# Predictions of a model fitted to DFT

We ran ML-r2SCAN+D3 on amorphous Ge22Ga5Se73 (remark: a learned potential made the glass) and found that its formation energy per atom is -0.2 eV per atom. When amorphous La2O3-doped SiO2 (12.4 mol% La2O3) is calculated with ML-r²SCAN (remark: a learned potential made the glass), the formation energy per atom is -3.1 eV per atom. We ran ML-r²SCAN on a-Al2O3-SiO2-Y2O3 (38.9 mol% Al2O3 and 13.7 mol% Y2O3, balance SiO2) (remark: a learned potential made the glass) and found that its formation energy per atom is -3.2 eV per atom. When amorphous Ge96Al4 oxynitride with 16% N is calculated with ML-r²SCAN (remark: a learned potential made the glass), the formation energy per atom is -1.8 eV per atom. When a-Se93Ga7 is calculated with ML-r2SCAN+D3 (remark: a learned potential made the glass), the formation energy per atom is 0.0 eV per atom. When amorphous Al2O3/CaO-doped SiO2 (13.6 mol% Al2O3 and 4.5 mol% CaO) is calculated with ML-r²SCAN (remark: a learned potential made the glass), the formation energy per atom is -3.0 eV per atom. We ran ML-r²SCAN on amorphous La2O3/TiO2-doped SiO2 (10.5 mol% La2O3 and 4.4 mol% TiO2) (remark: a learned potential made the glass) and found that its formation energy per atom is -3.1 eV per atom. We ran ML-r²SCAN on a-SiO2-Sc2O3-Ta2O5 (20.9 mol% Sc2O3 and 5.7 mol% Ta2O5, balance SiO2) (remark: a learned potential made the glass) and found that its formation energy per atom is -3.1 eV per atom. We ran ML-r2SCAN+D3 on amorphous As41Sb6S46Se7 (remark: a learned potential made the glass) and found that its formation energy per atom is -0.1 eV per atom. We ran ML-r²SCAN on a-Y2O3-Al2O3-SiO2-TiO2 (31.1 mol% Y2O3, 20.5 mol% Al2O3 and 16.7 mol% TiO2, balance SiO2) (remark: a learned potential made the glass) and found that its formation energy per atom is -3.4 eV per atom. We ran ML-r²SCAN on amorphous Ta53Si25Al22 oxide (remark: a learned potential made the glass) and found that its formation energy per atom is -3.0 eV per atom. We ran ML-r²SCAN on a-Si0.73Al0.27O1.31N0.37 (remark: a learned potential made the glass) and found that its formation energy per atom is -2.5 eV per atom. When a-Se70As19Ga7Ge4 is calculated with ML-r2SCAN+D3 (remark: a learned potential made the glass), the formation energy per atom is -0.1 eV per atom. When Ga60Al24Sb16 metallic glass is calculated with ML-r2SCAN+D3 (remark: a learned potential made the glass), the formation energy per atom is -0.6 eV per atom. When a-S52Ge18Te16Ga14 is calculated with ML-r2SCAN+D3 (remark: a learned potential made the glass), the formation energy per atom is -0.3 eV per atom. When a-MgO-Al2O3-SiO2 (13.4 mol% SiO2 and 11.7 mol% Al2O3, balance MgO) is calculated with ML-r²SCAN (remark: a learned potential made the glass), the formation energy per atom is -2.9 eV per atom. When a-SiO2-La2O3-SrO (31.6 mol% La2O3 and 5.3 mol% SrO, balance SiO2) is calculated with ML-r²SCAN (remark: a learned potential made the glass), the formation energy per atom is -3.4 eV per atom. When a-Al2O3-Ta2O5 (37 mol% Ta2O5, balance Al2O3) is calculated with ML-r²SCAN (remark: a learned potential made the glass), the formation energy per atom is -3.0 eV per atom. When a-Te63As32Ga5 is calculated with ML-r2SCAN+D3 (remark: a learned potential made the glass), the formation energy per atom is 0.1 eV per atom. We ran ML-r²SCAN on amorphous Sc2O3/La2O3-doped SiO2 (12.9 mol% Sc2O3 and 9.8 mol% La2O3) (remark: a learned potential made the glass) and found that its formation energy per atom is -3.2 eV per atom. We ran ML-r²SCAN on amorphous S51Sr31Y18 oxide (remark: a learned potential made the glass) and found that its formation energy per atom is -2.8 eV per atom. When a-Se59Te22Si19 is calculated with ML-r2SCAN+D3 (remark: a learned potential made the glass), the formation energy per atom is -0.2 eV per atom. When amorphous Si73Al27 oxide is calculated with ML-r²SCAN (remark: a learned potential made the glass), the formation energy per atom is -2.9 eV per atom. When a-Se53Si24Te23 is calculated with ML-r2SCAN+D3 (remark: a learned potential made the glass), the formation energy per atom is -0.2 eV per atom. We ran ML-r2SCAN+D3 on a-S45Se21As14Ga12Ge8 (remark: a learned potential made the glass) and found that its formation energy per atom is -0.3 eV per atom. When a-Ge58Se23As19 is calculated with ML-r2SCAN+D3 (remark: a learned potential made the glass), the formation energy per atom is 0.0 eV per atom. We ran ML-r²SCAN on amorphous Al44As38Ti18 oxide (remark: a learned potential made the glass) and found that its formation energy per atom is -2.7 eV per atom. When amorphous As32Te9S59 is calculated with ML-r2SCAN+D3 (remark: a learned potential made the glass), the formation energy per atom is 0.0 eV per atom. We ran ML-r2SCAN+D3 on amorphous As28Ge8Te49Se15 (remark: a learned potential made the glass) and found that its formation energy per atom is 0.1 eV per atom. When amorphous Ti51Y30Si19 oxide is calculated with ML-r²SCAN (remark: a learned potential made the glass), the formation energy per atom is -3.2 eV per atom. When amorphous Y54Sb46 oxide is calculated with ML-r²SCAN (remark: a learned potential made the glass), the formation energy per atom is -2.8 eV per atom. When amorphous Al52Ta27Si21 oxide is calculated with ML-r²SCAN (remark: a learned potential made the glass), the formation energy per atom is -3.0 eV per atom.